{"formula": "PdNi2F6(103) surface", "sg": "P42/mnm, No. 136", "xc": "ML-r²SCAN+U", "surface energy γ [J m⁻²]": 0.9}
{"formula": "Al2Fr3H9", "sg": "P63/mmc, No. 194", "xc": "ML-r²SCAN", "effective mass of holes [mₑ]": 2.2}
{"formula": "LiCoF6", "sg": "R-3", "xc": "ML-HSE06", "predicted VBM–CBM gap [eV]": 2.6}
{"formula": "amorphous Hf53Ta47 oxide", "xc": "ML-r²SCAN", "remark": "a learned potential made the glass", "static dielectric constant": 19}
{"formula": "InSm3C(100) surface", "sg": "Pm-3m, No. 221", "xc": "ML-RPBE", "H adsorption energy (RPBE) [eV]": -0.8}
{"formula": "Hf2P2Cu", "sg": "R-3m, No. 166", "xc": "ML-r²SCAN", "electrical resistivity at 300 K [μΩ·cm]": 32}
{"formula": "Na2HgSnS4", "sg": "I-4", "case": "Eu on Hg's site", "xc": "ML-r²SCAN+rVV10 with HSE06 band edges", "remark": "further charges may be stable", "trap level Et − Ev (+1/0) [eV]": 1.0}
{"formula": "Mo6La21S6O38", "sg": "C222, No. 21", "xc": "ML-PBEsol+U", "optical permittivity ε_opt": 5.4}